Approximate values: calculated results with some random noise added.

Approximate DFT-r2SCAN | diffusion of interstitial Au in Hf1 O4 Si1 (I4_1/amd, No. 141, zircon-type, charge state -1) | migration barrier along [0 0 1] | about 0.5 eV
Based on approximate r2SCAN (Ansatz, on a learned potential's structure, coarse mesh), the energy of segregation per defect for the second variant of the Σ3(111) grain boundary in tungsten with the compressed atom removed is estimated at -4.23 eV.
As for the O_N-O_N complex in β-Si3N4, the charge-state transition level (2+/0) referenced to the VBM with approximate PBE0 comes out at 3.32 eV.
As for Se substituting for Si in atomic plane 4 of the interface between amorphous Ti0.33(Si,Ge)0.67 and Si0.5Ge0.5 (site 1, coordinated by 1 Ge and 3 Si, sample 2), the ΔΦBn with approximate r2SCAN (VASP, unrelaxed) comes out at -0.98 eV.
